Surrogate-model predictions for materials that may not exist (not simulated directly).

Crystal, Space group, Method, Result
YO2, Pnma, ML-r2SCAN, polaron binding energy for electrons 219 meV
BaIn2Ga5, Immm, ML-r2SCAN, unscreened Drude plasma energy 5.30 eV